These calculated values have been blurred a little, so none is exact

The Y–W complex (Y_Hf–W_Hf) in monoclinic hafnium dioxide was studied in approximate hybrid DFT (HSE06), where its charge-state transition level (-/0) referenced to the VBM equals 3.6 eV.